Approximate values: calculated results with some random noise added.

Using approximate HSE06, we find that the metastable transition level above valence band (-2/-3) for the carbon–carbon complex (C_{B}–C_{B}) in boron nitride (F-43m) is 5.67 eV.
Approximate HSE06 predicts the metastable transition level above valence band (+3/+2) for the nitrogen–antimony complex (N_{O}–Sb_{Sn}) in tetragonal rutile stannic oxide to be about 0.4 eV.
The approximate HSE06 result for the metastable transition level above valence band (0/-1) of the beryllium–hydrogen complex (Be_{B}–H_{i}) in h-boron nitride (P6_3/mmc) is about 4.8 eV.
The predicted metastable transition level above valence band (-1/-2) for the selenium–vacancy complex (Se_{As}–V_{As}) in cubic gallium(III) arsenide (remark: Se_As–v_As(-2) can rearrange into a lower defect; Se_As–v_As can rearrange into a lower defect), using approximate HSE06, is 0.4 eV.
The approximate HSE06 value of the metastable transition level above valence band (-1/-2) for the magnesium–magnesium complex (Mg_{Sc}–Mg_{Sc}) in cubic scandia (Ia-3) is about 1.12 eV.
Note that the approximate HSE06 metastable transition level above valence band (+3/+2) for a fluorine-for-carbon substitution in 4H-silicon carbide is 1.10 eV.
Property: metastable transition level above valence band (-1/-2); system: the yttrium–vacancy complex (Y_{La}–V_{O}) in hexagonal lanthana; approximate PBE0 value: 5.65 eV.
System: the aluminum–nitrogen complex (Al_{La}–N_{O}) in hexagonal lanthana; functional: approximate HSE06; metastable transition level above valence band (+4/+3): 2.8 eV.
